Learned estimates of DFT results

cubic NbN (100)/orthorhombic SnWO4 (010) Schottky contact by ML-r²SCAN+rVV10 with HSE06 band edges (remark: this method failed a lab check) => Schottky barrier height for electrons 0.0 eV
Cl6 Ge1 Na2 Zn1 (R3) by ML-r²SCAN+rVV10 => me* 1.0 mₑ
(001)-oriented Be1 N2 Sn2 surface (Pm) by ML-r²SCAN+rVV10 => specific surface energy 0.4 J/m²
Pm-3m CuAu3(100) on I-42d AgAlSe2(110) by ML-r²SCAN+rVV10 (remark: this method failed a lab check) => W_sep 1.4 J/m²